## R-3m RbTmS2(10-14) on Fm-3m GeTe(111)
ML-r2SCAN+rVV10 with HSE06 band edges results
remark: 4f levels left out
band offset VBM(RbTmS2) − VBM(GeTe): -2.0 eV

## Pnnm FeAs2(010) with a Pn-3m SiC2N4(111) overlayer
ML-r2SCAN+rVV10 with HSE06 band edges results
band offset VBM(SiC2N4) − VBM(FeAs2): -1.6 eV

## P2/c InTaO4(010) with a P42/mnm MgSb2O6(101) overlayer
ML-r2SCAN+rVV10 with HSE06 band edges results
band offset VBM(MgSb2O6) − VBM(InTaO4): -0.5 eV

## Pm-3m Sr3BiN(110) with a P63/mmc MoTe2(0001) overlayer
ML-r2SCAN+rVV10 with HSE06 band edges results
band offset VBM(MoTe2) − VBM(Sr3BiN): -1.0 eV

## P4/nmm LaOF(101) with an I-42d MgGeAs2(100) overlayer, coincidence cell 4
ML-r2SCAN+rVV10 with HSE06 band edges results
band offset VBM(MgGeAs2) − VBM(LaOF): 3.1 eV

## Pcca BiGaO3(100) with a P-1 HfZrO4(001) [baddeleyite (001)] overlayer, coincidence cell 3
ML-r2SCAN+rVV10 with HSE06 band edges results
band offset VBM(HfZrO4) − VBM(BiGaO3): -0.8 eV

## P4/mmm K2PtCl4(111) with an Ia-3 La2O3(110) overlayer
ML-r2SCAN+rVV10 with HSE06 band edges results
band offset VBM(La2O3) − VBM(K2PtCl4): 0.7 eV

## C2221 BaNb2O6(010) with an I-42d CuAlS2(110) overlayer
ML-r2SCAN+rVV10 with HSE06 band edges results
band offset VBM(CuAlS2) − VBM(BaNb2O6): 2.9 eV